Estimates for ideal, clean interfaces

film of I4₁/amd ZrSiO₄(110) on F4̄3m CdSe(100) by estimated r2SCAN+rVV10 → work of separation 0.41 J/m²
Re(0001)/Al-terminated 211 MAX-structured Ti₂AlN(0001) by estimated r2SCAN+rVV10 (remark: this method has passed no lab check, and failed one on pairs that react) → work of separation 3.98 J/m²
film of Fm3̄m Au(110) on Cmcm ScGe₂(021) by estimated r2SCAN+rVV10 → work of separation 2.33 J/m²
film of F4̄3m InP(111)B on F4̄3m ZnTe(111)A by estimated r2SCAN+rVV10 → work of separation 1.97 J/m²
film of Fm3̄m Ir(100) on P4₂/mnm TiO₂(100) by estimated r2SCAN+rVV10 (remark: this method failed a lab check: work of separation) → work of separation 1.33 J/m²
film of P6₃/mcm Hf₅Ge₃(101̄0) on I4/mcm V₅Si₃(110) by estimated r2SCAN+rVV10 → work of separation 4.22 J/m²
Pbam Pb3O4(100) on Pa-3 MgTe2(110) by estimated r2SCAN+rVV10 → work of separation 0.71 J/m²
film of Cmcm BaPd(111) on P6̄m2 MoP(101̄0) by estimated r2SCAN+rVV10 → work of separation 2.15 J/m²
I41md NbAs(103) on I41md TaAs(001) by estimated r2SCAN+rVV10 → work of separation 3.64 J/m²
film of P4/mbm Hf₃Ge₂(100) on Pm3̄m YAg(111) by estimated r2SCAN+rVV10 → work of separation 2.68 J/m²
film of C2/m As₂Te₃(201) on Cmcm BaCu₄S₃(021) by estimated r2SCAN+rVV10 → work of separation 0.59 J/m²
P-4m2 InGaP2(001) [zincblende (100)] on R-3m CuInO2(01-12) by estimated r2SCAN+rVV10 → work of separation 0.71 J/m²
film of P3̄1c Ti₆O(0001) on P6₃mc CdSe(0001)B by estimated r2SCAN+rVV10 (remark: this method failed a lab check: work of separation) → work of separation 2.92 J/m²
film of C2/m Ta₂Te₃(201̄) on R3̄m CsICl₂(101̄1) by estimated r2SCAN+rVV10 (remark: this method failed a lab check: work of separation) → work of separation 0.23 J/m²
film of Im3̄m W(111) on I4/m Zr₅Te₄(100) by estimated r2SCAN+rVV10 → work of separation 2.58 J/m²
film of P6₃/mmc Dy(0001) on F4̄3m SiC(110) by estimated r2SCAN+rVV10 (remark: this method failed a lab check: work of separation) → work of separation 3.69 J/m²
I4/mmm Y2BiO2(001) on P-3m1 Co2AlSi2(0001) by estimated r2SCAN+rVV10 → work of separation 2.54 J/m²
R-3 Mo3Te4(11-20) on Fm-3m Pt(111) by estimated r2SCAN+rVV10 → work of separation 2.05 J/m²
film of P6₃/mmc Mo₂GaC(0001) on Pm3̄m K₃AuO(100) by estimated r2SCAN+rVV10 (remark: this method failed a lab check: work of separation) → work of separation 0.95 J/m²
Fm-3m Pd(110) on P63/mmc ScTe(10-11) by estimated r2SCAN+rVV10 → work of separation 3.77 J/m²
film of P2₁/m MoTe₂(001) on P4₂/mmc PtS(100) by estimated r2SCAN+rVV10 (remark: this method failed a lab check: work of separation) → work of separation 1.08 J/m²
film of Im3̄m Na(110) on F4̄3m LiZnN(110) by estimated r2SCAN+rVV10 (remark: this method failed a lab check: work of separation) → work of separation 0.74 J/m²
Ga(010)/orthorhombic perovskite-structured CaZrO₃(001) by estimated r2SCAN+rVV10 (remark: this method failed a lab check: a work of adhesion's change between two substrates) → work of separation 1 J/m²
Fm-3m SrS(100) on Pnma BaCu2Se2(100) by estimated r2SCAN+rVV10 → work of separation 1.02 J/m²